Estimated by a model fitted to DFT

estimated r2SCAN+rVV10 run on Ce(111) on an ilmenite-type ZnTiO3(10−14) substrate (remark: this method failed a lab check: a work of adhesion's change between two substrates) finished: work of separation = 2.46 J/m²
estimated r2SCAN+rVV10 run on hexagonal MoC(11-20) on an orthorhombic Sr2Ge(001) substrate (remark: this method failed a lab check: work of separation) finished: work of separation = 1.99 J/m²
estimated r2SCAN+rVV10 run on Sr(111) on a FeSi-type CoSi(001) substrate (remark: this method has passed no lab check, and failed one on pairs that react) finished: work of separation = 2.07 J/m²
estimated r2SCAN+rVV10 run on I4/mmm Y2BiO2(103) on Pnma MoO3(100) (remark: this method failed a lab check: work of separation) finished: work of separation = 1.32 J/m²